These calculated values have been blurred a little, so none is exact

[approximate HSE06] wurtzite GaN in P63mc, Al_Ga-S_N pair: binding energy in the neutral charge state = -0.01 eV